The following values are all machine-learning estimates of the named functional's results, rather than calculations or measurements. Some random noise has been added.

The short answer is that the ML-estimated r2SCAN separation energy per unit area (after relaxation, impurity kept on the side that minimizes the energy) for the Pt(001)/corundum-type In2O3(0001) interface with Al at a coverage of 1/4 ML (remark: not checked against measurements) is 2.62 J/m².
The value we adopt for the ML-estimated HSE06 interstitial binding energy (relative to the existing neutral cluster and a distant neutral interstitial, positive if bound) of a cluster of two C substituted next to a vacancy in silicon after capturing an extra F atom between lattice sites is 2.8 eV.
Modelling interstitial Pd paired with an extra W atom between lattice sites at nearest-neighbour distance in bulk 2H-MoS2 with ML-estimated HSE06, one finds that the binding energy (separated minus paired, all defects neutral) is 1.23 eV.
In ML-estimated HSE06, the incremental interstitial binding energy associated with an extra Pt atom between lattice sites bound to a vacancy decorated with two B on adjacent substitutional sites in silicon (remark: all defects neutral) is about 4.4 eV.
For the segregation energy (negative when the best interface site is more stable than a site inside the semiconductor) of Se on the Si sublattice at the Si(111) face beneath a layer of Rh2Si (remark: an idealized interface), ML-estimated r2SCAN yields -2.4 eV.
ML-estimated HSE06 | one C atom in an interstitial position immediately neighbouring one F atom in an interstitial position in fluorite CaF2 | neutral-state binding energy | 3.9 eV
With ML-estimated HSE06, the pairing energy (isolated neutral defects minus neutral pair, positive if bound) for a complex of a vacant Te site and Ca at a site normally held by Te at nearest-neighbour separation in monolayer MoTe2 is 0.2 eV.
Note that the ML-estimated r2SCAN+rVV10 relaxed separation work (lower of the values for leaving the impurity on the film or on the substrate) for the Ni(111)/wurtzite-type AlN(10-10) boundary decorated with an amount of N equivalent to 0.12 ML (remark: this method failed its lab check) is 2.1 J/m².
Our ML-estimated r2SCAN estimate of the bulk-to-interface segregation energy for the N_Si substitutional defect in the interfacial region of Ru/Si(110) (remark: an idealized interface) is -3.2 eV.
The table lists the ML-estimated r2SCAN interfacial segregation energy for the Hf5Ga3/SiGe(110) heterointerface hosting As on a host lattice site (remark: an idealized interface) as -0.9 eV.
The entry for 3C-SiC containing Pt occupying one Si site and the Pt_i defect as nearest neighbours records the ML-estimated HSE06 pair stabilization energy (energy saved by combining two neutral defects into a neutral complex) as 3.1 eV.
For a system consisting of the first-neighbour pair formed by a single F atom replacing N and substitutional Se on the N site in GaN (P63mc) (remark: all defects neutral), the ML-estimated HSE06 pair binding energy is 0.33 eV.
Modelling the Cu(111)-on-N-ended TaN(0001) (tungsten carbide structure) interface carrying H at a dose of 7.7e14 cm^-2 (remark: this method has passed no lab check, and failed one on pairs that react) with ML-estimated r2SCAN+rVV10, one finds that the separation energy per unit area (after relaxation, impurity kept on the side that minimizes the energy) is 0.77 J/m².
For InGaAs2 (P-4m2) containing the Li interstitial and one Cd atom in place of a host Ga atom as nearest neighbours, we find the ML-estimated HSE06 complex binding energy (sum of the two neutral formation energies minus that of the neutral pair) to be 1.3 eV.
If ML-estimated HSE06 is used for the Li-on-Ga substitution and substitutional N on the Sb site on neighbouring sites in GaSb (F-43m), the resulting binding energy (separated minus paired, all defects neutral) is about 0.92 eV.
Within ML-estimated HSE06, the pair binding energy (energy of the isolated neutral defects minus that of the neutral pair) for C occupying one O site paired with interstitial Ag at nearest-neighbour distance in orthorhombic Si2N2O comes to 4.0 eV.
